Surrogate-model predictions for materials that may not exist (not simulated directly)

InGaAs (In fraction 0.25)/InGaP (In fraction 0.5625) interface on a (001) GaAs substrate by ML-HSE06+SOC (remark: this method failed a lab check) -> electron barrier from the first layer into the second 0.4 eV
(Al,Ga)Ox-inserted amorphous SiO2/HfO2 (inserted cations: 50% Al, 50% Ga) by ML-r2SCAN (remark: a learned potential made the glass; this method failed a lab check; the HfO2 is largely crystalline) -> threshold shift 0.17 V
orthorhombic GaZr2NbO8 (space group Pmn21) by ML-r2SCAN -> hole mass 3.0 m_e
amorphous S86Y14 oxide by ML-r2SCAN (remark: a learned potential made the glass) -> formation energy -2.2 eV/atom
Nb(110)/YPO4(100) by ML-r2SCAN+rVV10 with HSE06 band edges -> electron barrier 3.1 eV
triclinic AgAlSeS (space group P1), Be_Al by an ML model of the study of a defect (r2SCAN+rVV10, against HSE06's band edges, with one trapped carrier's self-interaction removed) (remark: further charges may be stable) -> defect's formation energy in mid-gap, under the growth that favours it 0.3 eV
Hf5NbRh4 (space group P4/mmm) by ML-r2SCAN -> formation energy -0.7 eV per atom
Cs2PrTeOsO8 (space group P1) by ML-r2SCAN -> formation energy -1.9 eV per atom
Mg(0001)/Sn-terminated SrSnO3(010) by ML-r2SCAN+rVV10 with HSE06 band edges -> electron barrier -0.1 eV
La3Ni3Cu (space group Pmn21), (011) surface by ML-r2SCAN -> surface energy 0.9 J/m²
melt-quenched amorphous S0.71Sb0.29 by ML-r2SCAN+rVV10 (remark: a learned potential made the glass) -> density 3.6 g/cm³
monoclinic Sr2AgP7BrF (space group C2/m) by ML-r2SCAN -> estimated band gap 1.0 eV
orthorhombic Ba8Zr3TiTe2S14 (space group Cmmm) by ML-vdW-DF3-opt2 -> estimated band gap 0.1 eV
Pd with Ca in solid solution (800 K) by ML-r2SCAN -> free energy of segregation to grain boundaries -0.5 eV
GaAsP (P fraction 0.625)/AlAs interface on a (001) GaP substrate by ML-HSE06+SOC (remark: this method failed a lab check) -> hole barrier from the first layer into the second 0.2 eV
monoclinic Cs3GaHgPdBr9 (space group Cm) by ML-r2SCAN+rVV10 (remark: without LO-TO splitting) -> highest zone-center phonon 283 cm⁻¹
amorphous Ge24Se76 by an ML model of a learned potential -> density 3.9 g/cm³
orthorhombic YMnFe (space group Imma), (103) surface by ML-r2SCAN -> work function 3.3 eV
Pnnm Bi2O2S(110) on I-43d Bi4Si3O12(110) by ML-r2SCAN+rVV10 with HSE06 band edges -> valence offset (film less substrate) 1.5 eV
orthorhombic Mn5O6(NbO3) (space group Cmc21) by ML-HSE06 -> estimated band gap 1.9 eV
ML Bi2Te3 supported on Cd(0001) by ML-r2SCAN+rVV10 -> unrelaxed work of separation 0.5 J/m²
La3In on top of 3C-SiC(110) by ML-r2SCAN with HSE06 band edges (remark: this method failed a lab check) -> electron barrier 0.7 eV
monoclinic Y5Ga2Ge2 (space group C2/m) by ML-r2SCAN -> plasma frequency 1.9 eV
melt-quenched amorphous Ge0.51Te0.22As0.15Se0.12 by ML-r2SCAN+rVV10 (remark: a learned potential made the glass) -> density 5.2 g/cm³
Ti6Nb3Zn (space group P21/m) by ML-r2SCAN -> estimated band gap 0.0 eV
tetragonal Mn5Nb16Sn15Ru4 (space group P4/mmm) by ML-r2SCAN -> plasma frequency 2.4 eV
tetragonal barium tungstate (BaWO4) (space group I41/a) by ML-r2SCAN+U -> static dielectric constant 9
Pt(111) (Fm-3m)/Ta3I7(001) (Cmce) junction by ML-r2SCAN+rVV10 (remark: this method failed a lab check) -> work of separation 0.7 J/m²
InAs/InAlSb (In fraction 0.375) interface on a (001) GaSb substrate by ML-HSE06+SOC (remark: this method failed a lab check) -> hole barrier from the first layer into the second -0.5 eV
In0.5Ga0.5As/In0.125Al0.875As0.6875P0.3125 on GaSb(001) by ML-HSE06+SOC (remark: this method failed a lab check) -> electron barrier from the first layer into the second 0.7 eV
In0.5Ga0.5As0.9375Sb0.0625/In0.8125Ga0.1875As0.375P0.625 on InP(110) by ML-HSE06+SOC (remark: this method failed a lab check) -> hole barrier from the first layer into the second 0.3 eV
Ni with Cd in solid solution (600 K) by ML-r2SCAN -> free energy of segregation to grain boundaries -0.7 eV